Within ML-DD-RSH-CAM, an O interstitial (O_{i}) in BeZn15O16 in Cm, monoclinic (remark: further charges may be stable) is found to have a (+/0) defect level above the top of the valence band of 1.61 eV.